Surrogate-model predictions

When rhombohedral ZnPdF6(0001)/rhombohedral CaPtF6(01-12) is calculated with ML-estimated r2SCAN+rVV10, the work of separation is 0.32 J/m².

We ran ML-estimated r2SCAN+rVV10 on Cmcm HfTe5(010) on P63/mmc Ta2AlC(0001) and found that its work of separation is 1.97 J/m².